Estimated by a model fitted to DFT

formula  symmetry  system  method  binding energy of the complex formed via La_Hf(0) + Se_O(+3) → La_Hf–Se_O(+3) [eV]
HfSiO4  I41/amd  La on Hf's site next to Se on O's site  ML-HSE06  2.07